Q: What does ML-r2SCAN meta-GGA give for a largely disordered Ru$_3$Sr gate on alumina (remark: a learned potential made the glass; this method failed a lab check)?
A: The WF_eff is 3.40 eV.